ML-r2SCAN gives the (01-1) surface plane of triclinic Mg2WO5 (P1) a surface energy σ of 0.8 J m⁻².